None of the values below was calculated or measured; each is a machine-learned estimate of what the named method would yield. Some random noise has been added.

For the amorphous Al2O3/Si(100) heterointerface hosting the Te_Si substitutional defect (remark: an idealized interface; a learned potential made the glass), the minimum segregation energy (interface minus semiconductor interior, at the most favourable site) at the estimated r2SCAN level of theory is -2.8 eV.
For the Zr_i defect at the interface between Sb (arsenic type) and Si(110) (remark: an idealized interface), the segregation energy per atom (most stable interface position minus a position inside the semiconductor) expected from estimated r2SCAN is -1.56 eV.
Our estimated r2SCAN estimate of the dopant segregation energy for amorphous ScTaO4 on Si(100) with interstitial Hf at the interface (remark: an idealized interface; a learned potential made the glass) is about -2.87 eV.
The energy of segregation (dopant at the optimal interface site minus dopant in the semiconductor) obtained with estimated r2SCAN for the Hf2Cu/Si(100) interface with the Pt interstitial (remark: an idealized interface) is about -3.5 eV.
Estimated segregation energy (minimum dopant energy over interface sites minus its energy within the semiconductor) for C on a host lattice site at an interface site in the C49-TiSi2/Ge(110) stack (remark: an idealized interface) (estimated r2SCAN): -1.1 eV.
At the estimated r2SCAN level, the dopant segregation energy for one Sc atom in an interstitial position located at the SiGe(110)/ZrGe2 boundary (remark: an idealized interface) is -2.0 eV.
Checked the estimated r2SCAN segregation energy per atom (most stable interface position minus a position inside the semiconductor) for P substituting for Si at the junction of CuAl2 and Si(100) (remark: an idealized interface) and got about -1.6 eV.
Estimated r2SCAN energy of segregation (dopant at the optimal interface site minus dopant in the semiconductor) for Zn at an interstitial site at the interface that SiGe(100) forms with YGa2 (relaxed from COD 1523117) (remark: an idealized interface): -0.83 eV.
The estimated r2SCAN result for the best-site segregation energy of the BaGe/Si(111) heterointerface hosting the Sc interstitial (remark: an idealized interface) is about -0.55 eV.
If estimated r2SCAN is used for B at an interstitial site in the interfacial region of ZrGe2/Si(100) (remark: an idealized interface), the resulting interface segregation energy (referenced to the dopant inside the semiconductor, negative if the best interface site attracts it) is -2.3 eV.
Estimated r2SCAN solute segregation energy (energy with the dopant at its preferred interface site less that with it in the semiconductor) for the Cr interstitial where Zr5Ge3 (Mn5Si3 type) meets Si(100) (remark: an idealized interface): -2.5 eV.
The estimated r2SCAN data give the minimum segregation energy (interface minus semiconductor interior, at the most favourable site) for a single Te atom replacing Si located at the Si(100)/La (fcc) boundary (remark: an idealized interface) as -3.41 eV.
Within the estimated r2SCAN approximation, the interfacial dopant segregation energy for C substituting for Si sitting between the TaB2 (AlB2 type) film and the Si(100) surface (remark: an idealized interface) takes the value -0.8 eV.
The interface segregation energy (lowest-energy interface site minus semiconductor bulk site) for the Y2In/SiGe(100) heterointerface hosting Mg on the Si sublattice (remark: an idealized interface), according to estimated r2SCAN, is -2.9 eV.
This section concerns a single Be atom replacing Si at the plane of contact between amorphous Hf0.7Ga0.3O1.85 and SiGe3(001) (remark: an idealized interface; a learned potential made the glass), whose dopant segregation energy (best interface site relative to the semiconductor interior, negative if the interface is preferred) in estimated r2SCAN is -0.3 eV.
